Nb (110) on a HfSi (210) substrate | ML-r2SCAN+rVV10 (remark: this method failed a lab check) | W_sep 3.72 J/m^2
Al (111) on a NbSi2 (0001) substrate | ML-r2SCAN+rVV10 (remark: this method failed a lab check) | W_sep 3.01 J/m^2
Re (0001) on a Pt-terminated PtCoO2 (0001) substrate | ML-r2SCAN+rVV10 (remark: this method failed a lab check) | W_sep 6.25 J/m^2
Ti (0001) on a Ni2Si (210) substrate | ML-r2SCAN+rVV10 (remark: this method failed a lab check) | W_sep 4.67 J/m^2
Rh (111) on a Li2O (111) substrate | ML-r2SCAN+rVV10 (remark: this method failed a lab check) | W_sep 0.78 J/m^2
Al (111) on a LaScO3 (100) substrate | ML-r2SCAN+rVV10 (remark: this method failed a lab check) | W_sep 1.28 J/m^2
Sn (100) on a Ti2N (101) substrate | ML-r2SCAN+rVV10 (remark: this method failed a lab check) | W_sep 2.40 J/m^2
Ni (111) on a TaB (111) substrate | ML-r2SCAN+rVV10 (remark: this method failed a lab check) | W_sep 4.83 J/m^2
NiAl (110) on a K-terminated KMgF3 (001) substrate | ML-r2SCAN+rVV10 (remark: this method failed a lab check) | W_sep 0.35 J/m^2
RuAl (110) on a VSi2 (11−21) substrate | ML-r2SCAN+rVV10 (remark: this method failed a lab check) | W_sep 4.10 J/m^2
K (110) on a ZnTiO3 (10−14) substrate | ML-r2SCAN+rVV10 (remark: this method failed a lab check) | W_sep 0.84 J/m^2
Co (0001) on a TiN (001) substrate | ML-r2SCAN+rVV10 (remark: this method failed a lab check) | W_sep 2.53 J/m^2